Within ML-DFT (r2SCAN), CuPt4Ti (space group C2/m) is found to have an interband ε2 (0.75 eV) of 44.5.

Within ML-DFT (r2SCAN), a neutral Zr vacancy defect in Zr9Cu4Ge5C6 (space group R-3m) (Zr-rich conditions) is found to have a unrelaxed formation energy of 5.3 eV.